SbI3 (01-12) grown on NaHF2 (11-20) was studied in ML-r2SCAN+rVV10, where its shortest distance across equals 2.92 Å.
I4/mmm SrO2(001) on Pn-3m SiC2N4(110), fit 2 was studied in ML-r2SCAN+rVV10, where its shortest distance across equals 2.36 Å.
B13C2 (01-12) grown on WC (10-11), fit 4 was studied in ML-r2SCAN+rVV10, where its shortest distance across equals 1.76 Å.
Within ML-r2SCAN+rVV10, Pnma Ca3SiO(110) on F-43m CdS(100), fit 2 is found to have a shortest distance across of 2.46 Å.
Within ML-r2SCAN+rVV10, TbZn (110) grown on InGaAs2 (100) [zincblende (110)] is found to have a shortest distance across of 2.60 Å.
Within ML-r2SCAN+rVV10, Pt (111) grown on ScSi (010) is found to have a shortest distance across of 2.41 Å.
Within ML-r2SCAN+rVV10, I4/m Ba2CaWO6(110) on I41/a CaMoO4(001) is found to have a shortest distance across of 2.25 Å.
PbS (110) grown on InTaO4 (110), fit 2 was studied in ML-r2SCAN+rVV10, where its shortest distance across equals 2.33 Å.